{"compound": "Ni₃As₅Te", "space_group": "I4/mcm", "method": "ML-r²SCAN+rVV10, quasi-harmonic to first order", "average linear CTE at room temperature (r2SCAN) [ppm/°C]": 11.9}
{"compound": "ZrSSe bilayer", "method": "ML-r²SCAN+rVV10", "remark": "this method failed a lab check", "interfacial work of separation [J/m²]": 0.279}
{"compound": "Ru₃Ir on an amorphous HfSiO₄ substrate, with 2 interfacial O atoms per nm²", "method": "ML-r2SCAN meta-GGA", "remark": "a learned potential made the glass; this method failed a lab check", "metal gate effective work function [eV]": 5.06}
{"compound": "Rb₂Ba₃Ga₄Ge₆ (001)", "space_group": "P4̄m2", "method": "ML-r2SCAN meta-GGA", "E_surf [J/m²]": 0.21}
{"compound": "Si(001)–Sc₅Si₃ interface", "method": "ML-r²SCAN with HSE06 band edges", "remark": "this method failed a lab check", "Schottky barrier Φ_n [eV]": 0.16}
{"compound": "HfCoSi (210)", "space_group": "Pnma", "method": "ML-DFT (PBEsol)", "WF [eV]": 4.37}
{"compound": "Ca₂CrHfO₆", "space_group": "P2₁/c", "method": "ML-r²SCAN+U and HSE06", "static k value": 32.0}
{"compound": "NbPd₂Zn₃", "space_group": "P4/mmm", "method": "ML-r2SCAN meta-GGA", "remark": "without LO-TO splitting", "top zone-centre optical mode [cm⁻¹]": 241}
{"compound": "amorphous Si55Te33S12", "method": "an ML model of a learned potential", "density (d) [g/cc]": 3.58}
{"compound": "Nb2NiTe6", "space_group": "C2/m", "method": "ML-r²SCAN+rVV10", "predicted energy gap [eV]": 0.00}
{"compound": "YIn₃P₆SN₁₂", "space_group": "C2", "method": "ML-r2SCAN meta-GGA", "modulus of rigidity [GPa]": 60}
{"compound": "Fe₂GeGa", "space_group": "P2₁", "method": "ML-r2SCAN meta-GGA", "compression modulus [GPa]": 126}